# Learned estimates of DFT results for known or invented materials (not first-principles results)

## lutetium orthovanadate (I4₁/amd), F_O defect
ML-r²SCAN with HSE06 band edges results
remark: further charges may be stable
transition level above valence band (+1/0): 3.35 eV

## Zn₂GeSiN₄ (I4̄), Li_Zn defect
ML-r²SCAN with HSE06 band edges results
remark: further charges may be stable
transition level above valence band (+1/0): 0.16 eV

## ordered W₀.₅Mo₀.₅S₂ (Cmm2), Re_Mo defect
ML-r²SCAN+rVV10 with HSE06 band edges results
remark: further charges may be stable
transition level above valence band (+1/0): 1.13 eV

## Ba₂GaTaO₆ (Fm3̄m), Si_Ga defect
ML-HSE06 results
remark: further charges may be stable
transition level above valence band (+1/0): 4.68 eV

## gallium nitride (F4̄3m), Se_N defect
ML-r²SCAN with HSE06 band edges results
remark: further charges may be stable
transition level above valence band (+1/0): 2.99 eV

## TiSn₂O₄ (P4₂/mbc), N_O defect
ML-r²SCAN with HSE06 band edges results
remark: further charges may be stable
transition level above valence band (+1/0): 0.17 eV

## bismuth triborate (P2₁/c), Ge_B defect
ML-DD-RSH-CAM results
remark: further charges may be stable
transition level above valence band (+1/0): 4.70 eV

## Mg3SbP (P4/nmm), P vacancy
ML-HSE06 results
remark: further charges may be stable
transition level above valence band (+1/0): 1.24 eV

## samarium vanadate (I4₁/a), Cr_Sm defect
ML-HSE06 results
remark: further charges may be stable; 4f levels left out
transition level above valence band (+1/0): 0.93 eV

## Sr2SnO4 (Cmce), Tm on Sr's site
ML-r²SCAN with HSE06 band edges results
remark: further charges may be stable; 4f levels left out
transition level above valence band (+1/0): 4.55 eV

## AlV₃O₉ (C2/c), Br_O defect
ML-r²SCAN with HSE06 band edges results
remark: further charges may be stable
transition level above valence band (+1/0): 2.69 eV

## MgTe (F-43m), Ti on Mg's site
ML-DD-RSH-CAM results
remark: further charges may be stable
transition level above valence band (+1/0): 1.60 eV

## ferric oxide (P4̄2₁c), Zr_Fe defect
ML-HSE06 results
remark: further charges may be stable
transition level above valence band (+1/0): 3.03 eV

## Hf₂ON₂ (P1), F_O defect
ML-r²SCAN with HSE06 band edges results
remark: further charges may be stable
transition level above valence band (+1/0): 3.14 eV

## calcium magnesium silicide (Pnma), P_Si defect
ML-HSE06 results
remark: further charges may be stable
transition level above valence band (+1/0): 0.28 eV

## MgSn₂O₅ (Cmcm), Ga_Sn defect
ML-HSE06 results
remark: further charges may be stable
transition level above valence band (+1/0): 0.73 eV